Estimated by a model fitted to DFT

Task: estimate the ML-predicted HSE06 result for C incorporated on the Hf sublattice neighboring Na incorporated on the Hf sublattice in hafnium zirconate (Pc, no. 7) (ordered alloy phase).
Answer: complex binding energy (positive means attraction) for neutral defects 1.72 eV

Q: What does ML-predicted HSE06 give for a Fe interstitial defect neighboring a Li interstitial defect in 2H-moly disulfide (remark: shallow levels aren't counted)?
A: The transition level ε(2+/3+) measured from the VBM is 0.08 eV.

Q: What does ML-estimated HSE06 give for P on Te's site next to interstitial Cl in zinc-blende CdTe (F-43m) (remark: shallow levels aren't counted)?
A: The transition level ε(2-/0) measured from the VBM is 1.04 eV.

Q: What does ML-predicted HSE06 give for Sn incorporated on the Ge sublattice neighboring a Na interstitial defect in zinc-blende SiGe (F-43m, no. 216) (ordered alloy phase)?
A: The complex binding energy (positive means attraction) for p-type limit, E<sub>F</sub> = E<sub>v</sub> is 0.11 eV.

Task: estimate the ML-HSE06 result for Mg incorporated on the Ga sublattice neighboring a Cl interstitial defect in wurtzite gallium mononitride (P6<sub>3</sub>mc, no. 186).
Answer: complex binding energy (positive means attraction) for neutral defects 3.4 eV

Q: What does ML-HSE06 give for P incorporated on the Si sublattice neighboring Se incorporated on the Si sublattice in 4H-carborundum (P6<sub>3</sub>mc, no. 186) (remark: shallow levels aren't counted)?
A: The transition level ε(-/0) measured down from the CBM is 0.03 eV.

Q: What does ML-r2SCAN give for migration of the Pt interstitial in cuprite red copper oxide (q = 0)?
A: The migration barrier is 0.82 eV.

Task: estimate the ML-predicted r2SCAN result for migration of the P interstitial in bixbyite yttrium sesquioxide (q = +5).
Answer: migration barrier 2.7 eV

Q: What does ML-estimated r2SCAN give for migration of the Bi interstitial in hexagonal boron nitride (q = 0)?
A: The migration barrier is 0.31 eV.

Q: What does ML-predicted HSE06 give for I incorporated on the O sublattice neighboring Na incorporated on the Al sublattice in α-aluminum(III) oxide?
A: The complex binding energy (positive means attraction) for (I<sub>O</sub>-Na<sub>Al</sub>)<sup>+</sup> formed from I<sub>O</sub><sup>+</sup> + Na<sub>Al</sub><sup>0</sup> is 2.92 eV.

Q: What does estimated HSE06 give for C incorporated on the O sublattice neighboring an O self-interstitial in alpha-quartz silicon(IV) oxide?
A: The complex binding energy (positive means attraction) for (C<sub>O</sub>-O<sub>i</sub>)<sup>+</sup> formed from C<sub>O</sub><sup>+</sup> + O<sub>i</sub><sup>0</sup> is 5.59 eV.

Q: What does surrogate HSE06 give for C incorporated on the As sublattice neighboring Nb incorporated on the B sublattice in cubic boron monoarsenide (F-43m, no. 216) (remark: shallow levels aren't counted)?
A: The transition level ε(0/+) measured from the VBM is 0.94 eV.

Q: What does estimated HSE06 give for migration of the Bi interstitial in anatase titanium(IV) oxide (q = +5)?
A: The migration barrier is 2.21 eV.

Q: What does ML-HSE06 give for Cu on Ga's site next to Mn on Ga's site in CuAu-I ordered InGaAs2 (P-4m2) (an ordered alloy) (remark: shallow levels aren't counted)?
A: The transition level ε(2-/-) measured from the VBM is 0.29 eV.

Q: What does estimated HSE06 give for Se incorporated on the F sublattice neighboring a Co interstitial defect in alpha-calcium difluoride?
A: The complex binding energy (positive means attraction) for (Se<sub>F</sub>-Co<sub>i</sub>)<sup>5+</sup> formed from Se<sub>F</sub><sup>3+</sup> + Co<sub>i</sub><sup>2+</sup> is -1.56 eV.

Q: What does ML-predicted HSE06 give for Ca incorporated on the Sn sublattice neighboring Ni incorporated on the Sn sublattice in rutile tin(IV) oxide (P4<sub>2</sub>/mnm, no. 136)?
A: The complex binding energy (positive means attraction) for neutral defects is 1.15 eV.

Task: estimate the ML-HSE06 result for C on Hf's site next to interstitial Cu in monoclinic HfO2 (P21/c) (remark: shallow levels aren't counted).
Answer: transition level ε(-/+) measured from the VBM 3.66 eV

Q: What does ML-HSE06 give for K incorporated on the Ge sublattice neighboring Mg incorporated on the Ge sublattice in quartz-type germanium(IV) oxide?
A: The complex binding energy (positive means attraction) for (K<sub>Ge</sub>-Mg<sub>Ge</sub>)<sup>3-</sup> formed from K<sub>Ge</sub><sup>2-</sup> + Mg<sub>Ge</sub><sup>-</sup> is 1.39 eV.

Task: estimate the estimated HSE06 result for S incorporated on the O sublattice neighboring a Zn vacancy in indium gallium zinc oxide (P2/m, no. 10) (ordered alloy phase) (remark: shallow levels aren't counted).
Answer: transition level ε(2-/0) measured from the VBM 2.27 eV

Q: What does ML-estimated HSE06 give for Na incorporated on the Hf sublattice neighboring a Hf vacancy in hafnium(IV) silicate (I4<sub>1</sub>/amd, no. 141) (remark: shallow levels aren't counted)?
A: The acceptor ionization energy (-/0) is 1.07 eV.

Task: estimate the ML-r2SCAN result for the Cr–vacancy pair moving on the Si sublattice in diamond-cubic elemental silicon (q = -2).
Answer: migration barrier 1.67 eV

Task: estimate the ML-estimated r2SCAN result for migration of the W interstitial in zinc-blende ZnSe (q = 0).
Answer: migration barrier 0.95 eV

Q: What does surrogate HSE06 give for Li incorporated on the Zn sublattice neighboring Ta incorporated on the Zn sublattice in zincite (zinc monoxide)?
A: The complex binding energy (positive means attraction) for (Li<sub>Zn</sub>-Ta<sub>Zn</sub>)<sup>+</sup> formed from Li<sub>Zn</sub><sup>-</sup> + Ta<sub>Zn</sub><sup>2+</sup> is 1.09 eV.

Task: estimate the ML-estimated HSE06 result for a H interstitial defect neighboring a Li interstitial defect in zinc-blende gallium monoarsenide (F-43m, no. 216) (remark: shallow levels aren't counted).
Answer: transition level ε(0/2+) measured from the VBM 0.39 eV

Task: estimate the ML-estimated HSE06 result for Sn on Ge's site next to interstitial Cr in diamond-cubic Ge (Fd-3m).
Answer: complex binding energy (positive means attraction) for (Sn<sub>Ge</sub>-Cr<sub>i</sub>)<sup>+</sup> formed from Sn<sub>Ge</sub><sup>0</sup> + Cr<sub>i</sub><sup>+</sup> 0.08 eV

Task: estimate the ML-predicted HSE06 result for Sn on Si's site next to Ti on Si's site in beta-Si3N4 (P63/m).
Answer: complex binding energy (positive means attraction) for p-type limit, E<sub>F</sub> = E<sub>v</sub> -0.02 eV

Q: What does ML-estimated r2SCAN give for migration of the vanadium interstitial in β-gallium sesquioxide (q = +2)?
A: The migration barrier is 1.09 eV.

Q: What does ML-HSE06 give for Ba incorporated on the W sublattice neighboring N incorporated on the Se sublattice in 2H-tungsten(IV) selenide (P6<sub>3</sub>/mmc, no. 194)?
A: The complex binding energy (positive means attraction) for (Ba<sub>W</sub>-N<sub>Se</sub>)<sup>-</sup> formed from Ba<sub>W</sub><sup>0</sup> + N<sub>Se</sub><sup>-</sup> is 0.91 eV.

Q: What does ML-predicted HSE06 give for Cu incorporated on the Mg sublattice neighboring Mn incorporated on the Mg sublattice in B1 magnesium monoxide?
A: The complex binding energy (positive means attraction) for n-type limit, E<sub>F</sub> = E<sub>c</sub> is -0.01 eV.

Q: What does ML-estimated r2SCAN give for the B–vacancy pair moving on the Co sublattice in hcp cobalt metal?
A: The migration barrier is 0.77 eV.

Task: estimate the surrogate r2SCAN result for migration of the Lu interstitial in diamond-cubic carbon (q = +3).
Answer: migration barrier 2.86 eV

Q: What does surrogate HSE06 give for Hf migration by the interstitial mechanism in GaP (F-43m) (zinc-blende, charge +2)?
A: The migration barrier is 1.75 eV.